{"compound": "monoclinic HfCuNi2MoRh3", "space_group": "No. 12", "method": "ML-r²SCAN", "energy of formation [eV per atom]": -0.3}
{"compound": "cubic Sb3BiO6", "space_group": "No. 206", "method": "ML-r²SCAN+U", "shear modulus [GPa]": 21}